Machine-learning estimates, not calculations

β-Si3N4, Te-for-N substitution paired with a C-for-N substitution
functional: ML-predicted hybrid DFT (HSE06)
remark: shallow levels aren't counted
(0/2-) thermodynamic transition level below the conduction band edge: 0.66 eV